Rough figures, taken from calculations and perturbed at random

Task: estimate the approximate hybrid DFT (HSE06) result for the carbon interstitial neighboring a substitutional antimony dopant (C_i–Sb_Si) in diamond cubic Si [No. 227].
Answer: E(1+/0) - E_VBM 0.62 eV

Task: estimate the approximate hybrid DFT (HSE06) result for a vacant hafnium site neighboring a titanium atom occupying a hafnium lattice site (Va_Hf–Ti_Hf) in HfO2 [No. 29] (remark: the host may rearrange around Ti_Hf–v_Hf(-1); Ti_Hf–v_Hf can rearrange into a lower defect; the host may rearrange around v_Hf(-1); v_Hf can rearrange into a lower defect).
Answer: binding energy (Ti_Hf^0 + Va_Hf^1- → (Ti_Hf-Va_Hf)^1-, > 0 is attractive) 0.39 eV